formula, space group, case, theory, remark, result
Ti10NiPtN7, P-6m2, -, ML-r2SCAN, -, enthalpy of formation -1.59 eV per atom
BiOF, P212121, (101) surface, ML-r2SCAN+D4, -, valence band maximum below the vacuum level 6.03 eV
amorphous Ga54Al38Ti8 oxide, -, -, ML-r2SCAN, a learned potential made the glass, predicted bandgap energy with band tails included 3.36 eV
PdTi4N2, #164, -, ML-r2SCAN, -, electrical resistivity at 300 K 49 uOhm cm
Sr2Cu2TeSF2, P4mm, -, ML-r2SCAN, -, hole effective mass 0.83 mₑ
monoclinic Ag2SiS3(10-1)/hexagonal MoTe2(0001) junction, -, -, ML-r2SCAN+rVV10, this method failed a lab check, work of separation 0.28 J m-2
Ni3Pd, Pm-3m, "neutral Pd vacancy, Pd-rich", ML-r2SCAN, -, E_f 1.68 eV
melt-quenched amorphous Hf0.64Y0.26Al0.1O1.82, -, -, ML-r2SCAN with HSE06's shift, a learned potential made the glass; this method failed a lab check, predicted optical band gap Eg from the Tauc plot 5.54 eV
melt-quenched amorphous Bi0.74Zr0.18Ge0.08O1.63, -, -, ML-r2SCAN with HSE06's shift, a learned potential made the glass; this method failed a lab check, predicted optical band gap Eg from the Tauc plot 3.29 eV
"NaTaO3–Y0.5Bi0.5Sc0.75Lu0.25O3 heterointerface, strained to KNbO3 (001)", -, -, an ML model of a dielectric-dependent hybrid + spin-orbit coupling, this method failed a lab check, VBO (NaTaO3 − Y0.5Bi0.5Sc0.75Lu0.25O3) -1.00 eV
Cu(111)–single-layer WSSe (S side down) interface, -, -, ML-r2SCAN+rVV10, -, unrelaxed W_sep 0.84 J m-2
Cu2Zn6Al2Ca2TeS11, #3, -, ML-r2SCAN, -, mean κ_lat at 300 K with no phonon–isotope scattering (r2SCAN phonon BTE) 1.76 W/(m K)
amorphous Hf63Cu37 oxide, -, -, ML-r2SCAN+rVV10, a learned potential made the glass, Young modulus 127 GPa
MnMoO4, P2/c, -, "ML-r2SCAN+U+rVV10, with HSE06's ε∞", -, static dielectric constant κ 17.3
ordered Sn0.75Ge0.25Se, #3, -, ML-r2SCAN+rVV10, -, enthalpy of formation -0.38 eV per atom
Zn2Li2S3, #137, -, ML-r2SCAN, -, mean κ_lat at 300 K with no phonon–isotope scattering (r2SCAN phonon BTE) 7.3 W/(m K)
wurtzite-derived Zn2PN3(100) covered by orthorhombic Cu2GeTe3(010), -, -, ML-r2SCAN+rVV10 with HSE06 band edges, this method failed a lab check, Schottky barrier Φn 2.59 eV
ZrSiSe–single-layer GaS interface, -, -, ML-r2SCAN+rVV10 with HSE06 band edges, this method failed a lab check, Schottky barrier Φn 1.35 eV
BeS, F-43m, C on S's site, "an ML model of the study of a defect (r2SCAN, against HSE06's band edges)", further charges may be stable, defect formation energy at mid-gap under the most favorable growth conditions 3.60 eV
Pb3SiO5, #4, (101) surface plane, ML-r2SCAN, -, valence band maximum below the vacuum level 5.32 eV
Bi4Co3Sm2S12, #2, -, ML-r2SCAN, -, enthalpy of formation -0.87 eV per atom
Sr4Sb2O, #139, "nitrogen atom occupying an oxygen lattice site, in the growth that favours it most", ML-r2SCAN+rVV10 with HSE06 band edges, further charges may be stable, defect formation energy E^f for a mid-gap Fermi level -0.01 eV
Y3Ga5ZrO14, P321, -, ML-r2SCAN, -, electron band mass 0.44 mₑ
ScCsSeS, #2, -, ML-r2SCAN+rVV10, -, electron band mass 1.20 mₑ
orthorhombic PdS2(001)/kesterite Cu2ZnSnS4(001) junction, -, -, ML-r2SCAN+rVV10, this method failed a lab check, work of separation 0.66 J m-2
Pd2NbYSe5, #1, (110) surface plane, ML-r2SCAN+rVV10, -, surface energy per unit area 0.56 J m-2
CaSr6Ba5, #71, (101) surface plane, ML-PBEsol, -, surface energy per unit area 0.36 J m-2
Sc(0001)/ZrSi(111), -, -, ML-r2SCAN+rVV10, this method failed a lab check, work of separation 3.08 J m-2
Rb10Ge3Te25As2, Pmna, "Rb migration by the interstitial mechanism, charge: 2, path: the easiest", ML-r2SCAN+rVV10 on a learned potential's paths, -, migration energy 0.36 eV
Sc3Ca4O10, #139, (001) surface plane, ML-r2SCAN, -, surface energy per unit area 0.73 J m-2
Pd(001)/WO3(010), -, -, ML-r2SCAN+rVV10 with HSE06 band edges, -, Schottky barrier Φn 0.11 eV
Al4Fe2SiNi4B, Pmma, -, ML-r2SCAN, -, rigidity modulus 92 GPa